# Surrogate-model predictions for real and hypothetical materials (not calculations)

Bi1 Se2 Zr1 (R-3m)
functional: ML-r2SCAN+rVV10
interconnect figure of merit ρλ: 14.5 ×10⁻¹⁶ Ω m²

Ba2 Bi1 Sn1 (P4/mmm)
functional: ML-r2SCAN+rVV10
interconnect figure of merit ρλ: 24.3 ×10⁻¹⁶ Ω m²

B24 Hf1 Sb24 Y3 (P6/mmm)
functional: ML-r²SCAN
interconnect figure of merit ρλ: 43.7 ×10⁻¹⁶ Ω m²

Fe1 Pd1 (Cmme)
functional: ML-r²SCAN
interconnect figure of merit ρλ: 9.0 ×10⁻¹⁶ Ω m²

Mo1 Pt3 Zn2 (P4/mmm)
functional: ML-r²SCAN
interconnect figure of merit ρλ: 11.6 ×10⁻¹⁶ Ω m²

YbGa4Ge2 (I4cm)
functional: ML-r²SCAN
interconnect figure of merit ρλ: 19.9 ×10⁻¹⁶ Ω m²

La2Cr9In2Bi3PdRh15 (I4mm)
functional: ML-r²SCAN
interconnect figure of merit ρλ: 25.6 ×10⁻¹⁶ Ω m²

Fe1 Pd1 Rh1 Sc4 Si1 (P4/mmm)
functional: ML-r²SCAN
interconnect figure of merit ρλ: 16.0 ×10⁻¹⁶ Ω m²

Pt2 Sn10 Sr1 (Fmmm)
functional: ML-r²SCAN
interconnect figure of merit ρλ: 20.8 ×10⁻¹⁶ Ω m²

Ru1 Tm3 (Pnma)
functional: ML-r²SCAN
interconnect figure of merit ρλ: 34.9 ×10⁻¹⁶ Ω m²

Au1 Ge4 La2 Mn3 (P-4m2)
functional: ML-r²SCAN
interconnect figure of merit ρλ: 41.7 ×10⁻¹⁶ Ω m²

YNi2GeP (I4mm)
functional: ML-r²SCAN
interconnect figure of merit ρλ: 12.1 ×10⁻¹⁶ Ω m²